Calculated results with some random noise added

According to approximate r2SCAN, the +2 state of interstitially diffusing Ca in anatase TiO2 has a kinetic barrier to long-range diffusion (in all three dimensions) of 0.69 eV.